Approximate values from a learned model for known or invented materials:

With an ML model of the study of adsorption in HSE06 (starting from r²SCAN's structures), we obtain for the GaTi4(001) surface (P-1, #2) a HSE06-calculated hydrogen adsorption energy ΔE_H of -1.28 eV.
Calculations on PtRhLaCa (Amm2, #38) with ML-DFT (r2SCAN) yield a ρ(300 K) of 35.4 μΩ-cm.
With ML-DFT (r2SCAN), we obtain for amorphous Fe53Si25Sr22 oxide (remark: a learned potential made the glass) a static relative permittivity εr of 10.6.
With ML-r²SCAN with HSE06 band edges, we obtain for ScNi2 on GaN(0001) (remark: this method failed a lab check) an Ec − EF at the interface of 0.85 eV.
Calculations on Zr3Bi2As8O24F10 (P-1, #2) with ML-r²SCAN+rVV10 yield a K0 of 36.3 GPa.
With ML-DFT (r2SCAN), we obtain for an amorphous SiO2/HfO2 stack with an oxide layer whose cations are 75% zirconium and 25% phosphorus (remark: a learned potential made the glass; this method failed a lab check; the HfO2 is largely crystalline) a threshold voltage shift of -0.179 V.
Calculations on Al2Y5LuSm8O24 (P31m, #157) with ML-DFT (r2SCAN) yield a high-frequency dielectric constant of 3.83.
With ML-DFT (r2SCAN), we obtain for Be16NiSi16As32 (P1, #1) a formation energy of -0.26 eV/atom.
Calculations on Pb3Co/a-ZrO2 with ML-DFT (r2SCAN) (remark: a learned potential made the glass) yield a rigid work of separation of 0.23 J/m^2.
With ML-HSE06+SOC, we obtain for the AlP0.0625As0.9375–Ga0.8125Al0.1875As heterointerface grown on GaAs0.9375Sb0.0625(001) (remark: this method failed a lab check) a valence band discontinuity ΔEv (positive if higher in AlAs0.9375P0.0625) of -0.51 eV.
Calculations on melt-quenched amorphous Se46S27Ge22Si5 with ML-r²SCAN+D3 (remark: a learned potential made the glass) yield an energy of formation per atom of -0.22 eV/atom.
Calculations on ordered Ba3.5Sr0.5WBr2N4 (P-3m1, #164) with ML-r²SCAN+rVV10 yield a hole mass of 3.8 m_0.
With ML-r²SCAN+rVV10, we obtain for Si7H13O8Ge (P1, #1) a predicted VBM–CBM gap of 3.90 eV.
Calculations on melt-quenched amorphous Hf0.47Si0.29P0.24O0.67N0.97 with ML-r²SCAN with HSE06's shift (remark: a learned potential made the glass; this method failed a lab check) yield a predicted Tauc bandgap Eg of 3.75 eV.
Calculations on the MnHfCu2(11-22) surface (P63/mmc, #194) with ML-DFT (r2SCAN) yield an E_vac − EF of 4.00 eV.
With ML-r²SCAN+rVV10, we obtain for melt-quenched amorphous GeO2-Al2O3-HfO2-ZrO2 (21.3 mol% HfO2, 18.3 mol% Al2O3 and 10.7 mol% ZrO2, balance GeO2) (remark: a learned potential made the glass) a volumetric mass density of 5.11 g/cc.